Approximate values from a learned model for materials that may not exist (not first-principles results).

| formula | symmetry | case | theory | energy to exchange two nearby atoms [eV] |
|---|---|---|---|---|
| tetragonal V<sub>2</sub>Ru<sub>3</sub>Zn | P4/mmm | single V ↔ Zn site swap, charge: 0 | ML-DFT (r2SCAN) | 0.07 |
| orthorhombic Ag<sub>3</sub>SbSe<sub>4</sub> | Pmn2<sub>1</sub> | single Sb ↔ Se site swap, charge: 0 | ML-DFT (r2SCAN) | 2.22 |
| cubic MgNi<sub>2</sub>Ti | Fm-3m | single Ti ↔ Mg site swap, charge: 0 | ML-DFT (r2SCAN) | 0.33 |
| cubic ScRh<sub>3</sub>Ge | Pm-3m | single Rh ↔ Sc site swap, charge: 0 | ML-DFT (r2SCAN) | 3.29 |
| monoclinic Pb<sub>2</sub>CdTeO<sub>6</sub> | C2/c | single Cd ↔ Pb site swap, charge: 0 | ML-DFT (r2SCAN) | 0.87 |
| monoclinic Ti<sub>2</sub>Ga<sub>2</sub>Co<sub>3</sub>Cu | Cm | single Cu ↔ Ti site swap, charge: 0 | ML-DFT (r2SCAN) | 0.61 |
| cubic Sc<sub>4</sub>Ho<sub>7</sub>Ge<sub>6</sub> | Im-3m | single Ge ↔ Ho site swap, charge: 0 | ML-DFT (r2SCAN) | 3.84 |
| Ga2Te5 | I4/m | Te and Ga on each other's sites, charge: 0 | ML-DFT (r2SCAN) | 2.49 |
| tetragonal AgMn<sub>2</sub>InSe<sub>4</sub> | I-42m | single In ↔ Mn site swap, charge: 0 | ML-r²SCAN+rVV10 | 0.32 |
| monoclinic Ba<sub>3</sub>H<sub>2</sub>As<sub>4</sub>O<sub>14</sub> | C2/c | single Ba ↔ As site swap, charge: 0 | ML-DFT (r2SCAN) | 5.16 |
| cubic Mo<sub>6</sub>Co<sub>6</sub>C | Fd-3m | single Co ↔ Mo site swap, charge: 0 | ML-DFT (r2SCAN) | 1.16 |
| tetragonal TlPS<sub>3</sub> | P4<sub>2</sub>/mnm | single P ↔ S site swap, charge: 0 | ML-DFT (r2SCAN) | 3.71 |